Estimates, from a fitted model

Columns: ML-estimated volume per atom V₀ [Å³]; ML-estimated elastic modulus [GPa]; ML-estimated bulk modulus [gigapascals]; ML-estimated thermal conductivity [W/(m K)]
Cu2CoCa2Te2O2, 17.35, 75, 66, 1.80
Tm2GeSO4 (Pbcm), 13.96, 148, 120, 2.13
Ba6Zn3B6Pd2S20, 22.8, 47.0, 40, 1.20
BaNb2V2O11, 14.98, 94, 63, 2.17
C7H6N4Sr, 11.28, 27.5, 19, 2.51
NaC2O1.98S0.02N2H4I (P2_1/c), 13.48, 18.2, 12, 1.26
LuGe, 21.1, 153, 100, 21.6
Zn2TaYbO6, 11.68, 189, 160, 3.34
Zn2Er2Se2O3, 16.64, 109, 100, 2.77
TaNd3S2O4F2, 15.90, 142, 110, 1.84
GaCdSm, 22.9, 116, 72, 2.25
CrB2H16C14O4, 10.23, 20.1, 15, 2.95
Ga3CsP6O20, 13.13, 99, 53, 2.93
ReMgTlClO4 (P2_1/m), 19.11, 33.5, 23, 1.69
CoH5C5BrN3O2, 12.37, 21.7, 14, 2.16
TmCoSn2, 20.6, 105, 90, 13.2